ML-r2SCAN with HSE06's shift gives glassy Sn–Zr–Mg–Zn–O (14.2 at.% Sn, 13.1 at.% Zr, 7.3 at.% Mg, 1.8 at.% Zn and 63.6 at.% O) (remark: a learned potential made the glass; this method failed a lab check) an estimated Tauc optical gap of 3.89 eV. ML-hybrid DFT (HSE06) gives F on the S site in TbSF (P4/nmm, tetragonal) (remark: further charges may be stable; 4f levels left out) a (0/+1) charge transition level above the VBM of 2.14 eV. ML-DFT (r2SCAN) predicts that Ga and Zn on each other's sites in Mg2Sc3Be4Zn3Ga3O18 (Cc) (charge: 0) has an E_f (close antisite pair) of -0.01 eV. ML-DFT (r2SCAN) predicts that Mo₃SiC₂ (P6₃/mmc, hexagonal) has a resistivity ρ at 300 K of 55 μΩ·cm. ML-r2SCAN+rVV10 gives Mg₁₅Be₂Zn₃Te₂₀ (P4₃2₁2, tetragonal) a bulk elastic modulus of 41.1 GPa. ML-r2SCAN+rVV10 gives C12H8Ir2O5 (C2/c) a hole mass of 5.3 mₑ. ML-HSE06 on a learned potential's paths gives Cu interstitial migration in Cu₂CaGeTe₄ (I-42m, tetragonal) (ion charge: 1, path: the easiest) a barrier height for migration of 0.21 eV. ML-r2SCAN with hybrid band edges gives the a-Mg₀.₇Hf₀.₃O₁.₃/1L-WSe₂ insulator-semiconductor interface (remark: a learned potential made the glass; this method failed a lab check) a conduction-edge offset (insulator relative to the semiconductor) of 2.32 eV.